Within ML-r2SCAN with HSE06 band edges, Ni3B/ZnTe (110) (remark: this method failed a lab check) is found to have a Schottky barrier Φn of 1.03 eV.
Within ML-r2SCAN with HSE06 band edges, BaSi6/Si (111) (remark: this method failed a lab check) is found to have a Schottky barrier Φn of 0.66 eV.